Please note that all values here are machine-learned estimates of the indicated method's results, not actual calculations or measurements. Some random noise has been added.

ML-HSE06 pair binding strength (energy by which the neutral pair lies below its separate neutral constituents) for one Co atom in an interstitial position as a nearest neighbour of an empty O lattice site in cuprite Cu2O: 1.1 eV.
Going by ML-HSE06, the neutral complex binding energy for the nearest-neighbour pair of the Zr_La substitutional defect and a vacant O site in rhombohedral LaAlO3 should be -0.30 eV.
System: Zr on the B sublattice directly beside an interstitial H atom in BN (F-43m); functional: ML-HSE06; complex binding energy (sum of the two neutral formation energies minus that of the neutral pair): 0.9 eV.
[ML-HSE06] The binding energy (drop in energy from two distant neutral defects to one neutral pair) for a pair of adjacent defects in anatase TiO2 comprising a single Ru atom replacing Ti and Sb occupying one O site is about 2.72 eV.
ML-HSE06 | BN (P63/mmc) containing an extra Nb atom between lattice sites and Fe on the B sublattice as nearest neighbours | neutral-pair binding energy | 2.9 eV
